Surrogate-model predictions

Task: estimate the ML-estimated r2SCAN+rVV10 result for Fm-3m Pd(100) on R-3m RbHoS2(11-20) (remark: this method failed a lab check: work of separation).
Answer: work per unit area to separate the interface into two free surfaces 1.64 J/m2